| Crystal | Symmetry | Theory | Remark | Result |
|---|---|---|---|---|
| ordered Mg$_{2.5}$Zn$_{0.5}$P$_{2}$ | Cmcm | ML-r2SCAN | without LO-TO splitting | highest optical phonon frequency at Γ 375 cm^-1 |
| Fe$_{5}$IrNi$_{8}$Pt$_{14}$Sc$_{2}$ | Cmmm | ML-r2SCAN | - | shear modulus of elasticity 95 GPa |